Surrogate-model predictions

## trigonal Ti6O(0001) covered by α-V3S(110)
surrogate r²SCAN+rVV10 results
interface separation energy: 3.97 J m⁻²

## D03 LaMg3(100) covered by Mn5Si3-type Ti5Si3(10-10)
surrogate r²SCAN+rVV10 results
interface separation energy: 2.41 J m⁻²